Estimates for ideal, clean interfaces

surrogate r²SCAN+rVV10 run on CuAu(101) on TiC(001) (rock salt structure) (remark: this method has passed no lab check, and failed one on pairs that react) finished: work of separation = 1.98 J/m²
surrogate r²SCAN+rVV10 run on I4/mmm La2BiO2(101) on R-3 SbI3(01-12) (remark: this method failed a lab check: work of separation) finished: work of separation = 1.27 J/m²